Properties predicted by machine learning (not calculations)

LaIrAl5 [P4/mmm] / ML-DFT (r2SCAN) / Re(ε) at 633 nm: 1
Al4Fe3 [Ia-3d] / ML-DFT (r2SCAN) / Re(ε) at 633 nm: 3
Ga4La3 [Immm] / ML-DFT (r2SCAN) / Re(ε) at 633 nm: 4
Co4Mg4EuP4 [Imm2] / ML-DFT (r2SCAN) / Re(ε) at 633 nm: 3
Ti4Pt3Cu4 [Immm] / ML-DFT (r2SCAN) / Re(ε) at 633 nm: 2
InRhLaSi2 [I-4m2] / ML-DFT (r2SCAN) / Re(ε) at 633 nm: 4
InZnTi4C2 [P-6m2] / ML-DFT (r2SCAN) / Re(ε) at 633 nm: 4
Ga2Zn2Nb [C2/m] / ML-DFT (r2SCAN) / Re(ε) at 633 nm: 9
Nb2CuSe4 [P3m1] / ML-r2SCAN+rVV10 / Re(ε) at 633 nm: 15
NiPt2La8 [Immm] / ML-DFT (r2SCAN) / Re(ε) at 633 nm: -11
Sn3In6Ca2 [P-62m] / ML-DFT (r2SCAN) / Re(ε) at 633 nm: -11
Ga2Rh7Y [I4/mmm] / ML-DFT (r2SCAN) / Re(ε) at 633 nm: -7